Approximate values: calculated results with some random noise added.

Question: For the V_S-N_S associate in 2H-WS2 (P63/mmc) (remark: N_S–v_S(-2) has its parts in two layers), what is the charge-state transition level (−2/−1) referenced to the VBM in approximate HSE? Answer: about 0.74 eV.
Approximate r²SCAN predicts the charge-state transition level (0/+1) referenced to the VBM for the C_O-B_Si associate in alpha-quartz SiO2 (P3221) to be about 2.5 eV.
Here the charge-state transition level (0/+2) referenced to the VBM for the Si_Y-Si_Y associate in cubic Y2O3 (Ia-3) (remark: the host may rearrange around Si_Y–Si_Y(0)) is given by approximate PBE0 as 4.3 eV.
Our approximate HSE estimate of the charge-state transition level (−2/0) referenced to the VBM for the As_Si-As_Si associate in α-quartz SiO2 (remark: the host may rearrange around As_Si–As_Si(0); the host may rearrange around As_Si–As_Si(-2)) is about 5.28 eV.
The approximate HSE number for the charge-state transition level (−1/0) referenced to the VBM of the Y_Ti defect in anatase TiO2 (I41/amd) is 1.0 eV.
Question: For the V_B-C_N associate in c-BN (remark: C_N–v_B can rearrange into a lower defect), what is the charge-state transition level (−2/−1) referenced to the VBM in approximate PBE0? Answer: 2.63 eV.
With the approximate r²SCAN functional, the charge-state transition level (+1/+2) referenced to the VBM for the Hf_Si-C_O associate in low quartz (SiO2) (remark: C_O–Hf_Si(+2) may not be converged; C_O–Hf_Si(+1) may not be converged; the host may rearrange around C_O–Hf_Si(+1); the host may rearrange around C_O–Hf_Si(+2)) works out to about 1.1 eV.
Note that the approximate r²SCAN charge-state transition level (−3/−2) referenced to the VBM for the V_Sn-Ta_Sn associate in rutile SnO2 (remark: Ta_Sn–v_Sn can rearrange into a lower defect) is about 1.4 eV.
What does approximate PBE0 give for the charge-state transition level (+2/+3) referenced to the VBM of the Si_In-Al_In associate in c-In2O3 (remark: the host may rearrange around Al_In–Si_In(+3))? 0.3 eV.
For a system consisting of Si on Hf's site in HfSiO4 (I41/amd) (remark: the host may rearrange around Si_Hf(+2)), the approximate PBE0 charge-state transition level (+1/+2) referenced to the VBM is 0.56 eV.
At the approximate PBE0 level, the charge-state transition level (−1/0) referenced to the VBM for the Zr_Al-Ca_Al associate in corundum (Al2O3) is 6.50 eV.
The predicted charge-state transition level (−1/0) referenced to the VBM for the V_O-V_O associate in baddeleyite (ZrO2), using approximate PBE0, is 5.32 eV.
Modelling the Si_Hf-N_O associate in polar orthorhombic HfO2 (Pca21) (remark: some electrons of N_O–Si_Hf(-2) may be the host's own) with approximate PBE0, one finds that the charge-state transition level (−2/−1) referenced to the VBM is 6.1 eV.
Within the approximate r²SCAN approximation, the charge-state transition level (0/+2) referenced to the VBM for the F_i-As_Si associate in diamond cubic Si (Fd-3m) takes the value -0.52 eV.
If you need the charge-state transition level (0/+1) referenced to the VBM for the Zn_Al defect in w-AlN, approximate HSE gives 0.1 eV.
With exchange and correlation described by approximate r²SCAN, the charge-state transition level (+2/+3) referenced to the VBM for the Zn_Ga-N_O associate in InGaZnO4 (P2/m, modeled as an ordered alloy) (remark: N_O–Zn_Ga(+3) may not be converged; the host may rearrange around N_O–Zn_Ga(+2)) is about 0.5 eV.
